* bilayer CrCuP$_2$S$_6$: ML-r2SCAN+rVV10 (remark: this method failed a lab check) reversible work of separation per unit interface area 0.268 J/m²
* Y2Sb (I4/mmm): ML-r2SCAN+rVV10 free-carrier plasma frequency 2.87 eV